Surrogate-model predictions

Ru₂B₃ (10-12) grown on Al (100) | surrogate r2SCAN+rVV10 | work of separation per unit area 3.9 J m⁻²
Pd₃Te₂ (110) grown on BaH₂ (001) | surrogate r2SCAN+rVV10 (remark: this method failed a lab check: work of separation) | work of separation per unit area 1.5 J m⁻²
Cmmm Ta5B6(010) on P63/mmc Hf(10-10) | surrogate r2SCAN+rVV10 | work of separation per unit area 5.4 J m⁻²
FeB (110) grown on BaNb₄O₆ (001) | surrogate r2SCAN+rVV10 | work of separation per unit area 1.5 J m⁻²
NbRh₃ (110) grown on LiC (011) | surrogate r2SCAN+rVV10 (remark: this method failed a lab check: work of separation) | work of separation per unit area 2.3 J m⁻²
ZnGeP₂ (110) grown on BaF₂ (110) | surrogate r2SCAN+rVV10 | work of separation per unit area 0.3 J m⁻²
P6222 CrSi2(10-10) on Pnnm OsSb2(110) | surrogate r2SCAN+rVV10 | work of separation per unit area 2.6 J m⁻²
Pt₂B (0001) grown on LaCu₂ (0001) | surrogate r2SCAN+rVV10 | work of separation per unit area 3.2 J m⁻²